Machine-learning estimates for known or invented materials (not calculations).

La$_{4}$YTi$_{4}$Te$_{10}$ in No. 139 by ML-HSE06 hybrid DFT → predicted electronic band gap 0.0 eV
non-crystalline Hf$_{0.68}$Ti$_{0.21}$Nb$_{0.11}$O$_{2.06}$ by ML-r2SCAN+rVV10 (remark: a learned potential made the glass) → volumetric mass density 7.9 g/cm^3